Surrogate-model predictions

estimated r2SCAN+rVV10 predicts that Hf(0001) on a Ni2Si(100) substrate (remark: this method has passed no lab check, and failed one on pairs that react) has a work of separation (WoS) of 4.28 J/m². estimated r2SCAN+rVV10 predicts that Pbcn W2C(101) on Pbcn Mo2C(101) has a work of interfacial separation of 6.52 J/m². estimated r2SCAN+rVV10 gives P4/mmm CoPt(001)/P63mc BeO(10-10) (remark: this method failed a lab check: work of separation) a work of interfacial separation of 1.33 J/m². estimated r2SCAN+rVV10 gives Pm-3m BaMoO3(100)/Cmcm Nb2B3(010) a work of interfacial separation of 3.26 J/m². estimated r2SCAN+rVV10 predicts that I4/mmm NbPd3(112)/F-43m InAs(110) (remark: this method failed a lab check: work of separation) has a work of interfacial separation of 1.98 J/m². estimated r2SCAN+rVV10 gives P6/mmm LaGa2(10-12)/Fm-3m Rh2P(100) a work of interfacial separation of 3.67 J/m². estimated r2SCAN+rVV10 gives Pm-3m TiRu(100)/I4/mcm Hf2Ge(101) a work of interfacial separation of 4.21 J/m². estimated r2SCAN+rVV10 gives Pm-3m Ni3Ge(100) on F-43m NiMnSb(111) a work of interfacial separation of 4.25 J/m². estimated r2SCAN+rVV10 predicts that R-3m RbDyO2(0001)/P21212 As2SO6(001) has a work of interfacial separation of 0.39 J/m². estimated r2SCAN+rVV10 predicts that Mg(0001) on a Mo-terminated Mo3Si(001) substrate (remark: this method has passed no lab check, and failed one on pairs that react) has a work of separation (WoS) of 2.23 J/m². estimated r2SCAN+rVV10 predicts that P63/mmc NbSe2(0001)/P63/mmc NiAs(10-11) has a work of interfacial separation of 1.22 J/m². estimated r2SCAN+rVV10 gives Cmcm ZrGe2(010) on C2/m NbTe2(10-1) a work of interfacial separation of 1.25 J/m².